Surrogate-model predictions

Crystal, Method, Remark, Result
Cmcm FeAl6(100) on I4/mcm Hf2Si(101), ML-predicted r2SCAN+rVV10, -, work of separation (WoS) 3.53 J m⁻²
Cu₂GeTe₃(010)/ZnGeAs₂(101), ML-predicted r2SCAN+rVV10, this method failed a lab check: work of separation, work of separation (WoS) 0.69 J m⁻²
VIr₃(110)/ScPtSb(100), ML-predicted r2SCAN+rVV10, this method failed a lab check: work of separation, work of separation (WoS) 3.33 J m⁻²
Nb₂B₃(010)/Hf(10-11), ML-predicted r2SCAN+rVV10, -, work of separation (WoS) 4.49 J m⁻²
film of Nb(110) on Pt-terminated PtCoO₂(0001), ML-predicted r2SCAN+rVV10, "this method has passed no lab check, and failed one on pairs that react", interfacial cleavage energy 6.67 J m⁻²
NbB(001)/FeRh(100), ML-predicted r2SCAN+rVV10, -, work of separation (WoS) 5.28 J m⁻²
Al3Sc(111) on Al2O3(01−12) (corundum structure), ML-predicted r2SCAN+rVV10, this method failed a lab check: a work of adhesion's change between two substrates, interfacial cleavage energy 1.28 J m⁻²
ZnO(0001)A/CdF₂(111), ML-predicted r2SCAN+rVV10, -, work of separation (WoS) 1.57 J m⁻²
film of V(110) on VN(110), ML-predicted r2SCAN+rVV10, "this method has passed no lab check, and failed one on pairs that react", interfacial cleavage energy 5.3 J m⁻²
TbN(100)/Si(100), ML-predicted r2SCAN+rVV10, -, work of separation (WoS) 1.73 J m⁻²
Co₂MnSi(111)/PrB₆(111), ML-predicted r2SCAN+rVV10, -, work of separation (WoS) 3.07 J m⁻²
Pm-3m TmAu(110) on I4/mmm Nd2O2Te(103), ML-predicted r2SCAN+rVV10, this method failed a lab check: work of separation, work of separation (WoS) 1.37 J m⁻²
film of Sb(0001) on diamond-type C(001), ML-predicted r2SCAN+rVV10, this method failed its lab check, interfacial cleavage energy 0.6 J m⁻²
P213 CoSi(100) on Fm-3m LaTe(100), ML-predicted r2SCAN+rVV10, -, work of separation (WoS) 2.22 J m⁻²
YRh₂(100)/CdCN₂(01-12), ML-predicted r2SCAN+rVV10, this method failed a lab check: work of separation, work of separation (WoS) 1.62 J m⁻²
I4/mcm BaTe2(112) on R-3m RbSmSe2(10-11), ML-predicted r2SCAN+rVV10, -, work of separation (WoS) 0.48 J m⁻²